# Output of a DFT surrogate for materials that may not exist

Sr3ZnSb2O9 (P6_3/mmc, no. 194) by ML-r²SCAN -> electronic permittivity by r2SCAN 3.7
Al2BiBO6 (Pc) by ML-r²SCAN -> electronic permittivity by r2SCAN 4.2
aluminum indium iron oxide (Al8InFe7O24) (Pm, no. 6) by ML-HSE06 -> electronic permittivity 4.0
Cs3TiOF5 (P6_3/m, no. 176) by ML-r²SCAN -> electronic permittivity 2.4